Machine-learning estimates for materials that may not exist (not first-principles results):

| compound | space group | case | method | remark | result |
|---|---|---|---|---|---|
| triclinic VSbO₂F₆ | #2 | - | ML-r2SCAN+rVV10 | - | bulk modulus B 19.7 GPa |
| HfZn₂ deposited on Si(111), with Al segregated at the interface | - | - | ML-r2SCAN with HSE06 band edges | this method failed a lab check | φ_Bn 0.46 eV |
| a-SiO₂–MgO–HfO₂–SrO (47 mol% SiO₂, 24 mol% MgO, 16 mol% HfO₂, 13 mol% SrO) | - | - | ML-r2SCAN+rVV10 | a learned potential made the glass | E 88 GPa |
| orthorhombic CuV₂Mo₂S₈ | #44 | - | ML-HSE06 | - | predicted electronic band gap 0.44 eV |
| orthorhombic MgSiN₂ (magnesium silicon nitride) | #33 | C(N) | ML-r2SCAN with HSE06 band edges | further charges may be stable | (0/-1) level relative to the valence band maximum 2.10 eV |
| triclinic InTi₇(CO₃)₁₆ | #2 | - | ML-r2SCAN | - | bulk modulus B 36.7 GPa |
| monoclinic Y₂SiO₅ (yttrium orthosilicate) | #15 | Ti(Y) | ML-r2SCAN with HSE06 band edges | further charges may be stable | (0/-1) level relative to the valence band maximum 5.59 eV |
| NaNbO₃/NaTaO₃ heterojunction on LaAlO₃(001) | - | - | an ML model of a dielectric-dependent hybrid + SOC | this method failed a lab check | conduction band discontinuity ΔE_c (positive if higher in NaTaO₃) 0.75 eV |
| rhombohedral AgNbO₃ (silver niobate) | #161 | - | ML-HSE06 | - | ion-clamped dielectric constant 5.46 |
| triclinic ZnCoAgCl₂F₄ | #2 | for T = 300 K | ML-r2SCAN+U | - | k_L (no isotope scattering) 1.32 W/m-K |
| P-421m AgYTe2(001) on R-3m NaScO2(0001) | - | - | ML-r2SCAN+rVV10 with HSE06 band edges | - | valence band discontinuity ΔE_v (positive if higher in AgYTe₂) 1.06 eV |
| CaTiO₃(100) (orthorhombic perovskite type)–Ni(001) interface | - | - | ML-r2SCAN+rVV10 with HSE06 band edges | - | φ_Bn 0.25 eV |